Surrogate-model predictions

rhombohedral LaAlO3, Ga_La-V_Al complex by ML-estimated HSE06 (remark: shallow levels aren't counted) -> ε(+2/+1) above the valence band maximum 0.51 eV
tetragonal SrTiO3 (I4/mcm), one Cl atom in an interstitial position and W on the Ti sublattice side by side by ML-predicted HSE06 (remark: shallow levels aren't counted) -> thermodynamic charge transition level (0/-1) from the valence band 3.26 eV
quartz (SiO2) (P3221), I on O's site next to interstitial O by ML-estimated HSE06 -> binding energy when E_F lies at the valence band's top 1.34 eV
rutile GeO2 (P42/mnm), Sb on the Ge sublattice and the Cu_Ge substitutional defect side by side by estimated HSE06 -> energy released by the reaction Cu_Ge(-3) + Sb_Ge(+1) → Cu_Ge–Sb_Ge(-2) 1.3 eV
monoclinic HfO2 (P21/c), Ba_Hf-N_i complex by ML-predicted HSE06 -> binding energy (positive if they attract) (between neutral defects) 3.23 eV
4H-carborundum, vanadium interstitial defect paired with substitutional Be on the Si site by estimated hybrid DFT (HSE06) -> binding energy (positive if they attract) (Be_Si(-1) + vanadium_i(+2) → Be_Si–vanadium_i(+1)) 3.71 eV
GaAs, S_int [+2], zinc-blende by surrogate r2SCAN -> migration barrier 1.21 eV
A-type La2O3, substitutional carbon on the oxygen sublattice paired with a fluorine atom occupying an oxygen site by ML-estimated HSE06 -> binding energy (positive if they attract) (C_O(+2) + F_O(+1) → C_O–F_O(+3)) -0.18 eV
anatase TiO2, nearest-neighbor pair of a lithium interstitial and substitutional lanthanum on the titanium sublattice by ML-estimated HSE06 (remark: shallow levels aren't counted) -> energy of the +2/+1 transition below the conduction band bottom 2.8 eV
bulk hexagonal BN, interstitial Lu atom [+1] by ML-r2SCAN -> rate-limiting migration barrier 0.43 eV
cassiterite (SnO2), Ga on Sn's site next to Mg on Sn's site by ML-HSE06 (remark: shallow levels aren't counted) -> thermodynamic charge transition level (-2/-3) from the valence band 2.02 eV
sapphire (Al2O3), nearest-neighbor pair of a Zr_Al substitution and a Be_Al substitution by ML-predicted HSE06 (remark: shallow levels aren't counted) -> 0/-1 charge-state transition energy above the VBM 6.58 eV
C-type Y2O3, Te occupying one O site immediately neighbouring one N atom in place of a host O atom by estimated HSE06 (remark: shallow levels aren't counted) -> transition level for +6/+5 relative to the VBM 0.35 eV
hafnon, HfSiO4, 1NN complex of the Ta_Hf substitutional defect with a single Nb atom replacing Si by ML-HSE06 (remark: shallow levels aren't counted) -> 0/-1 transition level relative to the CBM (downward) 1.85 eV
bulk 2H-MoS2, Ga_Mo-V_Mo pair by estimated HSE06 -> energy gain upon Ga_Mo(-1) + v_Mo(-1) → Ga_Mo–v_Mo(-2) 0.77 eV
bixbyite In2O3, extra H atom between lattice sites and substitutional Ca on the In site side by side by ML-estimated HSE06 -> charge-neutral pair binding energy 2.73 eV
GaN (P63mc), Ba_Ga bound to a nearest-neighbour Ga vacancy in charge state -4, wurtzite by surrogate r2SCAN -> hopping barrier for long-range diffusion 2.67 eV
ZnO (P63mc), interstitial Mo atom in the +4 charge state, wurtzite by ML-predicted r2SCAN -> hopping barrier for long-range diffusion 1.36 eV
β-Si3N4, Sn_Si substitutional defect and substitutional Ga on the N site side by side by estimated HSE06 (remark: shallow levels aren't counted) -> ε(+1/0) − E_V 2.19 eV
litharge-type SnO, As_O with a neighbouring V_O with charge +1 by estimated HSE06 -> long-range migration barrier 1.85 eV
beta-Ga2O3, Si on Ga's site next to W on Ga's site by estimated HSE06 (remark: shallow levels aren't counted) -> thermodynamic charge transition level (+3/+2) from the valence band 2.14 eV
wurtzite BeO, Si_Be-Ni_i pair by surrogate HSE06 -> binding energy when E_F lies at mid-gap 0.24 eV
silicon, strontium replacing a silicon atom paired with a copper interstitial by ML-estimated HSE06 (remark: shallow levels aren't counted) -> position of the 0/-1 level above the VBM 0.77 eV
crystalline InGaZnO4, with Ga and Zn ordered in rows, fluorine atom at an interstitial site beside a Si_In substitution by ML-predicted HSE06 (remark: shallow levels aren't counted) -> E(+1/0) − E_VBM 0.77 eV